Estimates, from a fitted model

Columns: ML-estimated elastic constant C13 [GPa]; ML-estimated bulk modulus [GPa]; ML-estimated linear coefficient of thermal expansion [10⁻⁶/K]; ML-estimated Debye temperature Θ_D [K]
KSi3 (potassium silicide): 21 38 16.5 380
intermetallic Zn2Ga: 53 74 22.9 310
hexagonal intermetallic YGaSn (#194): 38 66 15.2 280
InAsS4: 22 21 12.7 200
Hf0.4Zr0.6S2 (hafnium zirconium sulfide): 9 37 12.7 250
Ti3Cl (titanium chloride): 67 100 12.3 370
Al0.5Sc0.5N: 120 180 6.3 770
F2: 2.7 4.0 44.1 160
NdCo2B2C: 120 180 8.2 480
Mn2Ga3: 51 90 19.0 340
S3Si: 8 13 19.4 240
Mg0.81Mn0.19O2H2: 20 51 15.9 560
TlAuC4N4: 13 14 19.1 120
intermetallic Ru0.25Rh0.75: 190 270 8.1 490